Approximate values: calculated results with some random noise added.

Approximate r²SCAN predicts the free energy change per solute atom on segregation from the bulk to grain boundaries for vanadium in Ti at 600 K to be about -0.3 eV.
The free energy change per solute atom on segregation from the bulk to grain boundaries obtained with approximate r²SCAN for Nb dissolved in Cu at 500 K is about -0.9 eV.
The approximate r²SCAN data give the free energy change per solute atom on segregation from the bulk to grain boundaries for Cd dissolved in Mo at 500 K as -0.86 eV.
Next is Mg dissolved in W at 900 K, where approximate r²SCAN puts the free energy change per solute atom on segregation from the bulk to grain boundaries at -0.90 eV.
